TlVW2O8 (#164)
functional: ML-r2SCAN+U
hole mass: 9.2 m_e

Sr2Si (#62), P-for-Si substitution (P_Si)
functional: ML-DD-RSH-CAM
remark: further charges may be stable
transition level above valence band (+1/0): 0.79 eV

Pnma SrCO3(101) contacted by P63/mmc Mg(10-10)
functional: ML-r2SCAN+rVV10 with HSE06 band edges
remark: this method failed a lab check
electron barrier: 1.47 eV

TiSn2O5 (#1)
functional: ML-r2SCAN meta-GGA
energy of formation: -2.24 eV/atom

I41/amd Mo2N(001)/F-43m AlSb(111)B junction
functional: ML-r2SCAN+rVV10
remark: this method failed a lab check
work of separation: 2.23 J/m²

RhGa/ZnO(10-10)
functional: ML-r2SCAN meta-GGA
interface energy: 1.32 J/m²

aluminum tin oxide glass (Sn/(Al+Sn) = 0.26)
functional: ML-r2SCAN with HSE06's shift
remark: a learned potential made the glass; this method failed a lab check
estimated Tauc gap: 3.79 eV

RbNi3In4(0001) surface (#166)
functional: ML-r2SCAN+rVV10
work function: 1.95 eV

BaNa4Sn3As4S12 (P-3)
functional: ML-r2SCAN+rVV10
estimated band gap: 1.84 eV

Sn2TeCl2 (#118)
functional: ML-HSE06 hybrid DFT
estimated band gap: 1.60 eV

W2InC (#194)
functional: ML-r2SCAN meta-GGA
estimated band gap: 0.00 eV

amorphous Ga0.9Hf0.1O1.13N0.28 on monolayer WSe2
functional: ML-r2SCAN with hybrid band edges
remark: a learned potential made the glass; this method failed a lab check
electron barrier: -0.37 eV